Sr₆Ti₃Ge₉RhC₄ (space group Imm2) by ML-DFT-r2SCAN (remark: without LO-TO splitting) => highest phonon wavenumber at q = 0 (without LO–TO splitting) 896 cm-1
W₄Ni₈Cu₃ZnO₂₄ (space group Pmmm) by ML-r2SCAN+U (remark: without LO-TO splitting) => highest phonon wavenumber at q = 0 (without LO–TO splitting) 843 cm-1
SnMn₃O₈ (space group R3̄m) by ML-r2SCAN+U (remark: without LO-TO splitting) => highest phonon wavenumber at q = 0 (without LO–TO splitting) 661 cm-1
Zn3Si3Ag9BiTe12S3 (space group Cm) by ML-DFT-r2SCAN (remark: without LO-TO splitting) => highest phonon wavenumber at q = 0 (without LO–TO splitting) 462 cm-1
Ca₄Te₃S (space group P4̄3m) by ML-r2SCAN+rVV10 (remark: without LO-TO splitting) => highest phonon wavenumber at q = 0 (without LO–TO splitting) 250 cm-1
sulfur dibromide (space group P2₁2₁2₁) by ML-r2SCAN+rVV10 (remark: without LO-TO splitting) => highest phonon wavenumber at q = 0 (without LO–TO splitting) 417 cm-1
Ba2ScGaO5 (space group Cmc21) by ML-r2SCAN+rVV10 (remark: without LO-TO splitting) => highest phonon wavenumber at q = 0 (without LO–TO splitting) 675 cm-1
Zr10Pd9Pt6 (space group P-31m) by ML-DFT-r2SCAN (remark: without LO-TO splitting) => highest phonon wavenumber at q = 0 (without LO–TO splitting) 215 cm-1